# Estimates from a network trained on simulations for possibly hypothetical materials

Formula  Space group  Functional  ρλ along the most favorable axis [×10⁻¹⁶ Ω m²]
ScHfCoRu  P4mm  ML-r2SCAN  18